Machine-learning estimates, not calculations

At the surrogate r2SCAN+rVV10 level, Ga(010) on LiCl(110) (rock salt structure) (remark: this method failed a lab check: a work of adhesion's change between two substrates) shows a separation work of 0.29 J m-2.
At the surrogate r2SCAN+rVV10 level, a Ba2ZrS4(001) (I4/mmm)/GaN(100) (F-43m) junction shows an ideal work of separation (W_sep) of 1.05 J m-2.
According to surrogate r2SCAN+rVV10, a Nb5Ge3(110) (I4/mcm)/Co2Si(100) (Pnma) junction has an ideal work of separation (W_sep) of 4.97 J m-2.
At the surrogate r2SCAN+rVV10 level, a film of CoAl(110) on LiCl(001) (remark: this method failed a lab check: a work of adhesion's change between two substrates) shows a separation work of 0.29 J m-2.
At the surrogate r2SCAN+rVV10 level, Pmmn RuB2(001) on Fm-3m Ac(111) shows an ideal work of separation (W_sep) of 3.15 J m-2.
According to surrogate r2SCAN+rVV10, an YGe3(010) (Cmcm)/Ru5Si3(100) (Pbam) junction has an ideal work of separation (W_sep) of 3.81 J m-2.
According to surrogate r2SCAN+rVV10, Fm-3m Al(100) on P-6m2 TaN(10-10) has an ideal work of separation (W_sep) of 2.77 J m-2.
According to surrogate r2SCAN+rVV10, a SrGa4(101) (I4/mmm)/Nb2AlC(0001) (P63/mmc) junction has an ideal work of separation (W_sep) of 3.53 J m-2.
According to surrogate r2SCAN+rVV10, a HfIr3(100) (Pm-3m)/Tb2O2Te(103) (I4/mmm) junction (remark: this method failed a lab check: work of separation) has an ideal work of separation (W_sep) of 2.22 J m-2.
At the surrogate r2SCAN+rVV10 level, Fm-3m DyH2(110) on Pnma LaInO3(001) (remark: this method failed a lab check: work of separation) shows an ideal work of separation (W_sep) of 1.77 J m-2.
At the surrogate r2SCAN+rVV10 level, a LaH2(110) (Fm-3m)/Ta2Te3(20-1) (C2/m) junction shows an ideal work of separation (W_sep) of 1.09 J m-2.
At the surrogate r2SCAN+rVV10 level, a LaOF(100) (P4/nmm)/ZnSe(110) (F-43m) junction shows an ideal work of separation (W_sep) of 1.18 J m-2.
According to surrogate r2SCAN+rVV10, a MgAu(100) (Pm-3m)/TiO2(100) (P42/mnm) junction (remark: this method failed a lab check: work of separation) has an ideal work of separation (W_sep) of 1.78 J m-2.
According to surrogate r2SCAN+rVV10, a Ru2Si(001) (Pnma)/Co2MnGa(100) (Fm-3m) junction has an ideal work of separation (W_sep) of 4.61 J m-2.
At the surrogate r2SCAN+rVV10 level, a film of Zr(0001) on OsO2(101) (remark: this method has passed no lab check, and failed one on pairs that react) shows a separation work of 5.55 J m-2.
According to surrogate r2SCAN+rVV10, a RhSi(110) (P213)/CaZrO3(001) (Pnma) junction (remark: this method failed a lab check: work of separation) has an ideal work of separation (W_sep) of 1.36 J m-2.
According to surrogate r2SCAN+rVV10, an YSe(100) (Fm-3m)/Au(111) (Fm-3m) junction has an ideal work of separation (W_sep) of 2.01 J m-2.
According to surrogate r2SCAN+rVV10, a Pt(111) (Fm-3m)/CdCl2(0001) (R-3m) junction (remark: this method failed a lab check: work of separation) has an ideal work of separation (W_sep) of 0.46 J m-2.
According to surrogate r2SCAN+rVV10, P-4m2 AlInAs2(112) [zincblende (110)] on Fm-3m Mg2Sn(110) has an ideal work of separation (W_sep) of 0.86 J m-2.
According to surrogate r2SCAN+rVV10, R-3m KPrTe2(10-14) on Fm-3m PbS(100) has an ideal work of separation (W_sep) of 0.45 J m-2.
At the surrogate r2SCAN+rVV10 level, a film of Ce(001) on TaN-terminated ε-TaN-structured TaN(11−21) (remark: this method has passed no lab check, and failed one on pairs that react) shows a separation work of 3.24 J m-2.
According to surrogate r2SCAN+rVV10, Fm-3m Ag(100) on P42/mnm IrO2(100) has an ideal work of separation (W_sep) of 1.56 J m-2.
At the surrogate r2SCAN+rVV10 level, a Ti5Si3(0001) (P63/mcm)/BaMg2P2(0001) (P-3m1) junction (remark: this method failed a lab check: work of separation) shows an ideal work of separation (W_sep) of 2.48 J m-2.
According to surrogate r2SCAN+rVV10, a Ti3Se4(10-10) (P63/m)/VB2(10-12) (P6/mmm) junction has an ideal work of separation (W_sep) of 2.13 J m-2.
According to surrogate r2SCAN+rVV10, P63/mmc CrSb(0001) on Fm-3m ThP(100) has an ideal work of separation (W_sep) of 1.67 J m-2.
According to surrogate r2SCAN+rVV10, a TbZn(110) (Pm-3m)/NaBr(100) (Fm-3m) junction (remark: this method failed a lab check: work of separation) has an ideal work of separation (W_sep) of 0.5 J m-2.
At the surrogate r2SCAN+rVV10 level, I4/m Ti5Te4(100) on Pnma IrGe(011) shows an ideal work of separation (W_sep) of 1.3 J m-2.
At the surrogate r2SCAN+rVV10 level, a Fe2O3(10-11) (R-3c)/SrCaGe(100) (Pnma) junction shows an ideal work of separation (W_sep) of 2.5 J m-2.
At the surrogate r2SCAN+rVV10 level, P-3m1 Sc2C(10-10) on R-3m Sr3V2O8(0001) (remark: this method failed a lab check: work of separation) shows an ideal work of separation (W_sep) of 1.61 J m-2.
According to surrogate r2SCAN+rVV10, a CaF2(110) (Fm-3m)/SnO(001) (P4/nmm) junction has an ideal work of separation (W_sep) of 0.29 J m-2.
At the surrogate r2SCAN+rVV10 level, an YB4(110) (P4/mbm)/LaCuOSe(101) (P4/nmm) junction (remark: this method failed a lab check: work of separation) shows an ideal work of separation (W_sep) of 2.25 J m-2.
According to surrogate r2SCAN+rVV10, an AgAlSe2(101) (I-42d)/TiO2(110) (P42/mnm) junction has an ideal work of separation (W_sep) of 0.98 J m-2.